# Surrogate-model predictions for real and hypothetical materials

With ML-r2SCAN meta-GGA, we obtain for the (112̄0) KPbIO₆ surface (P3m1) (from the bulk band edges) a VBM depth below vacuum of 7.88 eV.
Calculations on amorphous Si₀.₅₆P₀.₂₉K₀.₁₅O₁.₉₂ with ML-r²SCAN+rVV10 (remark: a learned potential made the glass) yield a Young modulus of 43.2 GPa.